Estimates from a network trained on simulations for materials that may not exist

Zn and Fe on each other's sites in MnZn6FeNi6 (space group P21/c) (charge: 0) was studied in ML-r²SCAN, where its E_f (close antisite pair) equals -0.1 eV.
Within ML-r²SCAN, Ca and Bi on each other's sites in Ca3BiO6 (space group R-3) (charge: 0) is found to have an E_f (close antisite pair) of 1.3 eV.
Within ML-r2SCAN+rVV10, F and Cd on each other's sites in CaCdF4 (space group P4/mmm) (charge: 0) is found to have an E_f (close antisite pair) of 5.5 eV.
Within ML-r²SCAN, Zr and Ta on each other's sites in ZrTaN2 (space group P4/mmm) (charge: 0) is found to have an E_f (close antisite pair) of -0.4 eV.
Within ML-r²SCAN, Al and Ga on each other's sites in GaNiAl4 (space group Pmma) (charge: 0) is found to have an E_f (close antisite pair) of 0.3 eV.
Within ML-r²SCAN, In and Al on each other's sites in orthorhombic AlCdInS4 (aluminum cadmium indium sulfide) (space group No. 74) (charge: 0) is found to have an E_f (close antisite pair) of -0.1 eV.
Within ML-r2SCAN+U, W and Ni on each other's sites in triclinic NiWO4 (nickel tungsten oxide) (space group No. 2) (charge: 0) is found to have an E_f (close antisite pair) of 4.2 eV.
Ca and Rh on each other's sites in post-perovskite CaRhO3 (charge: 0) was studied in ML-r²SCAN, where its E_f (close antisite pair) equals 3.8 eV.